ML estimates for possibly hypothetical materials

Cu3Na2O4 [No. 71] / ML-r²SCAN / static εr 9.4
PbHfO3/YLuO3 heterojunction, strained to KTaO3 (001) / an ML model of a dielectric-dependent hybrid+SOC (remark: this method failed a lab check) / conduction band offset Ec(YLuO3) − Ec(PbHfO3) 3.19 eV
amorphous As29Sb71 / ML-r²SCAN (remark: a learned potential made the glass) / static dielectric constant 35.6
TaZnYRaO6(112) [No. 4] / ML-r²SCAN / surface energy 1.05 J/m^2
OsFr2F6 [No. 164] / ML-r²SCAN / hole mass 41 m_e
ZrSrF6 [No. 225] / ML-r²SCAN / effective mass of electrons 4.0 m_e
Sn2PdSb2 [No. 2] / ML-r2SCAN+rVV10 / ΔHf -0.15 eV per atom
WSeS [No. 164] / ML-r2SCAN and r2SCAN+rVV10 / static εr 11.3
Mo6ZrS8(1-34) [No. 1] / ML-r²SCAN / ionization potential (IP) 5.17 eV
bcc Co, dilute-limit Ca incorporation / ML-r²SCAN / solution energy relative to the elemental solute 2.89 eV
Sr0.5Pb0.5Zr0.25Hf0.75O3/SrZrO3 on AgTaO3(001) / an ML model of a dielectric-dependent hybrid+SOC (remark: this method failed a lab check) / conduction band offset Ec(SrZrO3) − Ec(Sr0.5Pb0.5Zr0.25Hf0.75O3) 0.58 eV
Te0.76Se0.24 glass / an ML model of a learned potential / ρ 5.54 g/cm^3
Ag3NaBa4Se4F4(102) [No. 129], from the bulk band edges / ML-HSE06 / ionization potential (IP) 4.36 eV
LiCd3O2 [No. 194] / ML-r²SCAN / ΔHf -1.10 eV per atom
MoGaYO6 [No. 19], V(O) center, in the growth regime where the defect forms most readily / ML-r2SCAN with HSE06 band edges (remark: further charges may be stable) / formation energy with the Fermi level at midgap -0.72 eV
SiS2(010) on Sr2Sn(001), coincidence cell 2 / ML-r2SCAN+rVV10 with HSE06 band edges / valence band offset Ev(SiS2) − Ev(Sr2Sn) -3.40 eV